Predictions of a model fitted to DFT for possibly hypothetical materials:

With ML-r²SCAN+U and HSE06, we obtain for La2 Mg1 O6 W1 (space group P-1) a static dielectric constant of 23.7. Calculations on Ga1 Ru4 Ta5 (space group P4/mmm) with ML-r2SCAN yield a plasma energy ħω_p of 4.30 eV. With ML-r²SCAN+rVV10, we obtain for amorphous Ga35In32Zn29As4 oxide (remark: a learned potential made the glass) an E of 102 GPa. With ML-RPBE, we obtain for the (0 2 1) Al1 C4 Hf1 Nb8 surface (space group Cmcm) a DFT (RPBE) adsorption energy for N* of -2.32 eV.